Estimates, from a fitted model

For each compound: ML-estimated volume per atom [Å³]; ML-estimated isotropic shear modulus [GPa]; ML-estimated volume modulus [gigapascals]
LiZnClSeO5, 14.38, 19.2, 36.0
PO [Pnma], 16.45, 12.5, 13.5
zinc bromide ZnBr3, 31.8, 5.8, 10.9
C2H7Sb3Te [Cc], 16.69, 6.1, 11.4
silver copper gallium oxide AgCuGa2O4, 11.71, 57, 181
cobalt lead fluoride CoPb2F6, 14.32, 26.9, 59
CeB2N2, 10.97, 106, 165
potassium neodymium titanium sulfide KNdTiS4, 25.1, 17.9, 31.8
H4Br6NClO2, 20.0, 4.75, 10.8
Ba2C3SeBr3O3, 24.1, 8.5, 17.8
C8H4ClBOS, 12.57, 5.8, 10.6
LiPGeO5, 10.52, 60, 97
SrCdS2, 24.1, 27.7, 58
SrTb2PdO5 [P4/mbm], 13.48, 70, 146
Na0.1K1.9CuIn3Se6, 28.9, 12.8, 26.6
cerium barium gold phosphide Ce2Ba3Au9P7, 21.9, 31.7, 81